Estimates, from a fitted model

For each compound: ML-estimated energy gap [electron volts]; ML-estimated melting point [kelvins]; ML-estimated Debye temperature [K]; ML-estimated mean atomic volume [Å³]; ML-estimated nanoindentation hardness [GPa]
tetragonal LiAlGeTe4 [I-4], 1.04, 920, 185, 30, 2.2
MgZnSi2As4, 1.86, 1303, 329, 22, 7.9
Pt0.03Pd0.97Se2, 0.55, 1004, 202, 21, 1.9
BaTe0.9Se0.1, 3.07, 1940, 174, 41, 1.2
Ba2CeS4, 2.41, 1806, 245, 28, 2.5
BiSe3, 0.72, 816, 155, 27, 1.0
In8S4.74Te10.26, 1.25, 947, 173, 30, 1.1
cubic Cr4InAgTe8 [F-43m], 0.26, 1171, 177, 27, 2.5
Sm1.84Bi0.16O3, 4.18, 2260, 373, 15.5, 7.7
CdAsSe3 [R-3], 1.79, 845, 183, 25, 1.3
ZrSiN2, 1.92, 2173, 626, 11.5, 17
orthorhombic Cs0.9K0.1YbZnS3 [Cmcm], 2.62, 1478, 206, 26, 2.5
Mo0.22W0.78S2, 2.08, 1591, 273, 17.7, 6.9
CuSb0.4Bi0.6S2, 1.12, 878, 239, 21, 2.1
ZnS0.9F0.1, 3.20, 1651, 328, 19.4, 2.5
RbHfTlTe3, 0.88, 1178, 127, 35, 1.1
Ga1.9Al0.1HgS4, 2.88, 1267, 249, 22, 2.7
Zn0.62Hg0.38Te, 0.91, 1166, 180, 30, 0.9
Na0.99Li0.01C4O2N11H6, 3.69, 451, 309, 10.4, 1.5
NiZn4Te5, 0.99, 1161, 208, 26, 1.7
Tl2Cu1.94Ag0.06SnS4, 1.42, 902, 202, 23, 1.4
Mo0.2W0.8S2, 2.08, 1595, 272, 17.7, 6.9
SrLi0.25K0.75As [Pnma], 1.27, 1329, 238, 30, 2.3
Cs4Se3Pb, 2.32, 951, 104, 43, 0.60